Machine-learning estimates, not calculations

hexagonal Co(10$\bar{1}$1)/FeNi$_3$(110) stack / estimated r2SCAN+rVV10 / work of separation: 4.51 J/m²
HfSe$_3$(001)/BaF$_2$(111) stack / estimated r2SCAN+rVV10 / work of separation: 0.28 J/m²
Pt$_2$B(0001)/Mo(111) stack / estimated r2SCAN+rVV10 / work of separation: 4.25 J/m²
PbZrO$_3$(001)/MgGeAs$_2$(001) stack / estimated r2SCAN+rVV10 / work of separation: 1.04 J/m²
HfO$_2$(010) (Pbca)/Sr$_3$BiN(110) stack / estimated r2SCAN+rVV10 / work of separation: 1.06 J/m²
MgF$_2$(101)/SrAgP(10$\bar{1}$0) stack / estimated r2SCAN+rVV10 / work of separation: 0.38 J/m²
Fddd TiSi2(001) on Fm-3m CaS(100) / estimated r2SCAN+rVV10 (remark: this method failed a lab check: work of separation) / work of separation: 0.96 J/m²
β-Co(111)/ZnWO$_4$(110) stack / estimated r2SCAN+rVV10 (remark: this method failed a lab check: work of separation) / work of separation: 1.57 J/m²
RbHoO$_2$(10$\bar{1}$1)/RbDyO$_2$(10$\bar{1}$1) stack / estimated r2SCAN+rVV10 / work of separation: 1.68 J/m²
Fm-3m Cs2SnCl6(110) on P-3m1 Ba3MgNb2O9(11-20) / estimated r2SCAN+rVV10 / work of separation: 0.61 J/m²
MnSb(10$\bar{1}$0)/NaCl(100) stack / estimated r2SCAN+rVV10 (remark: this method failed a lab check: work of separation) / work of separation: 0.21 J/m²
CaHI(001)/Ba$_2$ZrO$_4$(001) stack / estimated r2SCAN+rVV10 / work of separation: 0.28 J/m²